These calculated values have been blurred a little, so none is exact.

Method: approximate r²SCAN+rVV10 with HSE06 band edges; property: Schottky barrier Φn; structure: Pm-3m ZrIr3(110) on Ia-3 La2O3(110) (remark: this method failed a lab check: a barrier's change between two metals on one substrate); value: about 1.33 eV.
Estimated band offset VBM(InSe) − VBM(arsenene) for arsenene on InSe (remark: this method failed a lab check: barrier for holes) (approximate r²SCAN+rVV10 with HSE06 band edges): about -1.12 eV.
For diffusion of interstitial potassium in SiC (P6_3mc, 4H, +1 charge state) (remark: r2SCAN's barrier changed by -0.42 eV from the smaller supercell to the larger, so it may not be converged in the cell's size; At the highest saddle the closed shell isn't the lowest electronic state), approximate r2SCAN gives the upper-bound estimate of the three-dimensional migration energy barrier as 3.07 eV.
Approximate r2SCAN charge-state transition level (+/0) referenced to the VBM for the La_Hf–N_O center in hafnon (HfSiO4) (remark: La_Hf–N_O(+1) has rearranged away from the named sites; the host may rearrange around La_Hf–N_O(+1)): about 0.30 eV.
We consider tetragonal ZrO2(001) on a Rb2Se3(010) substrate, for which the approximate r²SCAN+rVV10 work of separation is 0.34 J m-2.
Going by approximate r2SCAN, the charge-state transition level (+/0) referenced to the VBM for F on O's site next to a vacancy of O in alpha-quartz SiO2 (P3221) should be about 4.0 eV.
The approximate r²SCAN (Ansatz, on VASP's structure) data give the E_seg (bulk → site) for Al-doped a-Ti0.50(Si,Ge)0.50/Si0.5Ge0.5 contact sample 3 (dopant on Si site 1, plane 4, coordination: 1 Ge + 3 Si) as about -0.06 eV.
Note that the approximate HSE06 binding energy Eb (energy cost of separating the pair) for neutral pair from neutral constituents for the N_C–Sc_Si center in 4H-SiC (P6_3mc) is about 4.4 eV.
Turning to the interface between Al0.6Si0.4O1.7 and monolayer WS2 (remark: a learned potential made the glass; this method failed its lab check), the approximate r²SCAN with hybrid band edges valence-band offset ΔEv (barrier for holes) amounts to about 3.79 eV.
The approximate r2SCAN functional places the metastable charge-state transition level (0/−) referenced to the VBM for Nb on Ti's site next to a vacancy of Ti in anatase TiO2 (I41/amd) (remark: the host may rearrange around Nb_Ti–v_Ti(0)) at about 1.25 eV.
For GaP/AlAs0.125P0.875 on GaP(001), the band offset CBM(AlAs0.125P0.875) − CBM(GaP) expected from approximate HSE06 + spin-orbit coupling is -0.76 eV.
If approximate PBE0 is used for Mg on Hf's site next to Ta on Hf's site in HfZrO4 (Pc, an ordered alloy) (remark: the host may rearrange around Mg_Hf–Ta_Hf(+1)), the resulting charge-state transition level (+/0) referenced to the VBM is 1.0 eV.
Turning to the Na_Cu–V_Cu center in Cu2O (Pn-3m) (remark: the host may rearrange around v_Cu(0)), the approximate HSE06 binding energy Eb (energy cost of separating the pair) for neutral pair from neutral constituents amounts to about 0.14 eV.
